Surrogate-model predictions

Formula & Functional & Remark & Work of separation [J/m²] \\
\hline
ZrTe(101̄0) (P6̄m2)/Ir₂Si(100) (Pnma) interface & ML-r2SCAN+rVV10 & - & 2 \\
Zr(101̄0) (P6₃/mmc)/TlSe(100) (I4/mcm) interface & ML-r2SCAN+rVV10 & this method failed a lab check: work of separation & 2.76 \\
CoGa(110) (Pm3̄m)/Ti₂AlN(0001) (P6₃/mmc) interface & ML-r2SCAN+rVV10 & - & 4.67 \\
Ni(111)/Pb-terminated PbTiO₃(100) & ML-r2SCAN+rVV10 & this method failed a lab check: a work of adhesion's change between two substrates & 1.13 \\
Cu(111) on BaWO4(001) (scheelite structure) & ML-r2SCAN+rVV10 & this method failed a lab check: a work of adhesion's change between two substrates & 0.58 \\
KO(010) (Cmce)/GaN(110) (F4̄3m) interface & ML-r2SCAN+rVV10 & - & 0.79 \\
Pb(001)/RuB₂(110) & ML-r2SCAN+rVV10 & this method has passed no lab check, and failed one on pairs that react & 1.6 \\
HfB₁₂(111) (Fm3̄m)/TmMg(100) (Pm3̄m) interface & ML-r2SCAN+rVV10 & - & 4.56 \\